Crystal	Symmetry	Case	Functional	Remark	Result
CdIn4Sn4O	Cm	-	ML-r2SCAN+rVV10	-	rigidity modulus 13 GPa
Fr2PdBi2	Cmcm	palladium interstitial migration, path: the easiest	ML-HSE06 on a learned potential's paths	-	barrier height for migration 0.5 eV
Ba2CaBi2	Cmc21	yttrium replacing calcium	ML-r2SCAN+rVV10 with HSE06 band edges	further charges may be stable	ε(+1/0) − Ev 1.4 eV
Sr4GeTeSe	I212121	-	ML-evGW0	-	predicted band gap Eg 1.8 eV
CaRu2Ga2B	P4/mmm	Ga and B on each other's sites, charge: 0	ML-r2SCAN	-	antisite pair formation energy (nearby sites) 2.2 eV
hexagonal MoS2 (0001)/orthorhombic YGe (001) interface	-	-	ML-r2SCAN+rVV10	this method failed a lab check	work of separation per unit area 0.8 J/m^2
GaIn3Se6	P21/m	-	ML-HSE06	-	predicted band gap Eg 1.1 eV
Au2Ga/AlSb (110) metal-semiconductor junction	-	-	ML-r2SCAN with HSE06 band edges	this method failed a lab check	n-SBH 1.1 eV